Estimates from a network trained on simulations for real and hypothetical materials

Compound, Symmetry, System, Theory, Remark, Result
Co(0001) on ZnWO4(010) (wolframite structure), -, -, ML-r²SCAN+rVV10 with HSE06 band edges, -, n-type Schottky barrier 0.58 eV
monoclinic PbHfO4, P2/c, -, ML-r²SCAN, -, G 64 GPa
LaTiO3, R-3c, "La migration by the interstitial mechanism, charge: 2, path: the easiest", ML-r²SCAN+U on a learned potential's paths, -, diffusion barrier 0.99 eV
tetragonal CdZn4O5, I-4m2, "F_O, under the most favorable growth conditions for the defect", ML-r²SCAN with HSE06 band edges, further charges may be stable, defect formation energy at mid-gap -0.59 eV
monolayer PtS2 on Rh(100), -, -, ML-r²SCAN+rVV10 with HSE06 band edges, this method failed a lab check, n-type Schottky barrier 1.27 eV
tetragonal Ca2OsO6, P42/mnm, "Ca diffusing interstitially, ion charge: 2, path: the easiest", ML-HSE06 on a learned potential's paths, -, diffusion barrier 0.41 eV
UO_x-inserted amorphous SiO2/HfO2 at a cation dose of 3.6×10¹⁴ cm⁻², -, -, ML-r²SCAN, a learned potential made the glass; this method failed a lab check; the HfO2 is largely crystalline, ΔVT -0.257 V
tetragonal YPO4 (yttrium phosphate), I41/amd, "N_O, under the most favorable growth conditions for the defect", ML-r²SCAN with HSE06 band edges, further charges may be stable, defect formation energy at mid-gap 1.20 eV